Estimated by a model fitted to DFT

| formula | space group | system | functional | remark | result |
|---|---|---|---|---|---|
| polar orthorhombic HfO2 | - | F_O substitutional defect and the Si-on-O substitution on neighbouring sites | ML-HSE06 | - | binding energy of the -3 complex 0.64 eV |
| HfZrO4 | Pc | N on O's site next to interstitial O, an ordered alloy | ML-estimated HSE06 | shallow levels aren't counted | transition level above valence band (+1/-1) 2.56 eV |
| wurtzite AlN | - | N_Al-Li_i pair | surrogate HSE06 | - | binding energy (positive if they attract) (between neutral defects) 4.4 eV |
| α-Al2O3 | R-3c | carbon replacing an aluminum atom next to phosphorus on the aluminum site | ML-predicted HSE06 | - | charge-conserving binding energy for C_Al(-3) + P_Al(-4) → C_Al–P_Al(-7) 1.42 eV |
| beta-Ga2O3 | C2/m | Li substituting for Ga paired with a Cl atom at an interstitial site | estimated HSE06 | shallow levels aren't counted | transition level above valence band (+2/+1) 0.66 eV |
| In2O3 | Ia-3 | mobile interstitial Mo in the +3 charge state, bixbyite | ML-predicted r2SCAN | - | migration barrier 1.78 eV |
| LaAlO3 | R-3c | Au migration by the interstitial mechanism, rhombohedral, charge +1 | ML-predicted HSE06 | - | hopping barrier for long-range diffusion 1.14 eV |
| monoclinic ZrO2 | - | one Sr atom in place of a host Zr atom with the P-on-Zr substitution as its nearest neighbour | estimated HSE06 | shallow levels aren't counted | distance of the +1/-1 level below the conduction band 3.85 eV |
| CuAu-I ordered InGaAs2 | P-4m2 | complex of substitutional Fe on the Ga sublattice and a vacancy on the In site, an ordered alloy | ML-predicted HSE06 | shallow levels aren't counted | E(-1/-2) − E_VBM 0.51 eV |
| 4H-CSi | - | pair made of Be incorporated on the C sublattice and vanadium incorporated on the Si sublattice | ML-predicted HSE06 | shallow levels aren't counted | trap level E_t − E_v (-/2-) 2.54 eV |
| fluorite-type NiSi2 | - | Ru_Si bound to a nearest-neighbour Si vacancy | ML-r2SCAN | - | migration barrier 2.17 eV |
| MgO | Fm-3m | O-site I with an adjacent O vacancy in the +3 charge state, rock-salt | surrogate r2SCAN | - | migration enthalpy 2.95 eV |
| TaN | P-6m2 | Y_Ta bound to a nearest-neighbour Ta vacancy, WC-type | surrogate r2SCAN | - | migration enthalpy 3.97 eV |
| silicon | - | Se_Si substitutional defect immediately neighbouring the F interstitial | ML-HSE06 | shallow levels aren't counted | thermodynamic +1/0 level above the valence band 1.11 eV |
| bulk hexagonal BN | - | C on N's site next to Se on N's site | ML-HSE06 | shallow levels aren't counted | charge transition level (+1/0) below the conduction band minimum 4.23 eV |
| SiGe, ordered as zinc blende (the real alloy is random) | - | O substituting for Ge next to a N interstitial | ML-HSE06 | shallow levels aren't counted | thermodynamic +1/0 level above the valence band 0.6 eV |